formula & symmetry & method & bare Drude plasma energy [eV] \\
\hline
Mg-Ir-Zn compound Mg₃Ir₂Zn₃ & P6̄2m & ML-r2SCAN meta-GGA & 5.5 \\
ReN (rhenium nitride) & P3̄m1 & ML-r2SCAN meta-GGA & 5.3 \\
Ag6Ru5Cr & P21/m & ML-r2SCAN meta-GGA & 3.8 \\
Yb4Fe3In & I-4 & ML-r2SCAN meta-GGA & 2.1 \\
La13Y2Zn21Ag27 & Imm2 & ML-r2SCAN meta-GGA & 2.8 \\
La2In2Si & Cmcm & ML-r2SCAN meta-GGA & 2.7 \\
Sr-Ag-Au compound Sr₃Ag₄Au₂ & C2/m & ML-r2SCAN meta-GGA & 4.7 \\
CaAu2Ag9 & R3c & ML-r2SCAN meta-GGA & 5.6 \\